crystal, symmetry, method, remark, result
triclinic Cs1 Mn1 O8 Sn3, P1, ML-r2SCAN+U, -, effective hole mass 7.2 mₑ
P4_2/mnm IrO2 (101) deposited on R3m MoS2 (0001), -, ML-r2SCAN+rVV10 with HSE06 band edges, this method failed a lab check, electron barrier height 0.72 eV
orthorhombic Ag2 C1 Mg1 S4, I222, ML-r²SCAN, -, ε_inf 5.49
amorphous Ge82W10Ti8 oxide, -, ML-r2SCAN+rVV10, a learned potential made the glass, dens. 3.86 g/cm³